# Estimates from a network trained on simulations (not calculations)

We ran ML-r²SCAN+rVV10 on Rb2BaGeTe4 in I-42m and found that its estimated bandgap is 0.91 eV. When TlAlGeS3 in P21/m is calculated with ML-r²SCAN, the estimated bandgap is 0.84 eV. We ran ML-r²SCAN on Ni4Y2Ga3 in I4/mmm and found that its estimated bandgap is 0.00 eV. When V2Fe7Ni4B4Pt2 in R-3m is calculated with ML-r²SCAN, the estimated bandgap is 0.00 eV.